Rough figures, taken from calculations and perturbed at random

Compound; Space group; Case; Functional; Remark; Result
monoclinic HfO₄Zr; Pc; vacancy–hydrogen defect pair (V(Hf)–Hᵢ), ordered alloy; approximate hybrid DFT (HSE06); the host may rearrange around v_Hf–H_i(0); acceptor level (0/−1) below Ec 4.46 eV
2H-AlN; -; zinc–hydrogen defect pair (Zn(Al)–Hᵢ); approximate hybrid DFT (HSE06); -; donor level (+1/0) above Ev 0.3 eV
α-Al₂O₃; R-3c; silicon–vacancy defect pair (Si(Al)–V(Al)); approximate hybrid DFT (HSE06); "Si_Al–v_Al can rearrange into a lower defect; v_Al can rearrange into a lower defect"; Eb (Si(Al)[+1] + V(Al)[−3] -> (Si(Al)–V(Al))[−2], positive means attraction) 1.53 eV
β-Ga₂O₃; C2/m; migration of the S(O)–V(O) pair, +2 charge state; approximate DFT (r2SCAN); -; migration barrier along [0 1 0] 1.82 eV
h-BN; P63/mmc; C on B's site next to Si on B's site; approximate hybrid DFT (HSE06); -; acceptor level (0/−1) below Ec 0.55 eV
monoclinic HfO₂; -; lutetium–sulfur defect pair (Lu(Hf)–S(O)); approximate hybrid DFT (HSE06); "Lu_Hf–S_O(+7) may not be converged; the host may rearrange around Lu_Hf–S_O(+5); Lu_Hf–S_O(+5) may not be converged; a level of Lu_Hf–S_O may be missing"; transition level (+7/+5) above Ev 0.39 eV
Y2O3; Ia-3; vanadium migration by the interstitial mechanism, bixbyite, charge +2, unpaired electrons: 3; approximate DFT (r2SCAN); -; 3D migration barrier 2.27 eV
hexagonal GaN; -; aluminum–indium defect pair (Al(Ga)–In(Ga)); approximate hybrid DFT (HSE06); -; Eb (neutral defects, positive means attraction) 0.08 eV
β-N₄Si₃; P6₃/m; silicon–titanium defect pair (Si(N)–Ti(Si)); approximate hybrid DFT (HSE06); some electrons of Si_N–Ti_Si(-3) may be the host's own; triple acceptor level (−2/−3) above Ev 5.34 eV
alpha-CaF₂; -; lanthanum–oxygen defect pair (La(Ca)–O(F)); approximate hybrid DFT (HSE06); -; donor level (+1/0) above Ev 2.72 eV
diamond-cubic Ge; Fd-3m; vacancy–lithium defect pair (V(Ge)–Liᵢ); approximate hybrid DFT (HSE06); the atom fills the vacancy; Eb (neutral defects, positive means attraction) 1.83 eV
4H-CSi; P6₃mc; gallium–magnesium defect pair (Ga(Si)–Mg(Si)); approximate hybrid DFT (HSE06); -; Eb (EF at the VBM, positive means attraction) -0.09 eV
monoclinic O₂Zr; P2₁/c; interstitial germanium (Geᵢ) diffusion, +4 charge state; approximate DFT (r2SCAN); -; migration energy in the (1 0 0) plane 2.9 eV
zincblende InP; F-43m; interstitial tungsten (Wᵢ) diffusion, +1 charge state, unpaired electrons: 1; approximate DFT (r2SCAN); "The search reached its limit of time before it had tried every likely hop, so a lower path is likelier than usual; If the spin changes on the way, to 3 unpaired electrons, the barrier in r2SCAN could be as low as 0.95 eV; If the spin changes on the way, to 3 unpaired electrons, the barrier in HSE06 could be as low as 0.78 eV"; 3D migration barrier 0.93 eV
rhombohedral AlLaO₃; R-3c; interstitial potassium (Kᵢ) diffusion, +1 charge state; approximate DFT (r2SCAN); -; 3D migration barrier 1.3 eV
alpha-quartz O₂Si; -; nitrogen–vacancy defect pair (N(O)–V(O)); approximate hybrid DFT (HSE06); N_O–v_O(0) has rearranged away from the named sites; acceptor level (0/−1) above Ev 5.31 eV